Surrogate-model predictions

## HfSiO4 in I41/amd, Ga on Si's site next to P on Si's site
ML-HSE06 hybrid DFT results
remark: shallow levels aren't counted
(0/2-) transition level above the valence band: 5.95 eV